Output of a DFT surrogate for possibly hypothetical materials

[ML-r2SCAN+rVV10] amorphous Zn59Al27Ba14 oxide (remark: a learned potential made the glass): formation energy E_f = -2.30 eV/atom
[ML-r2SCAN] MoPtGd in Pnma, (210) surface: vacuum work function = 3.72 eV